| Compound | Space group | Theory | Remark | Result |
|---|---|---|---|---|
| La₀.₅Bi₀.₅ScO₃/SrSnO₃ heterojunction on K₀.₅Ag₀.₅TaO₃(001) | - | an ML model of a dielectric-dependent hybrid with spin–orbit coupling | this method failed a lab check | VBO (La₀.₅Bi₀.₅ScO₃ − SrSnO₃) 1.60 eV |
| HfTiBe₂Si₂ | P3̄m1 | ML-r2SCAN | - | bulk resistivity at room temperature 14.5 micro-ohm cm |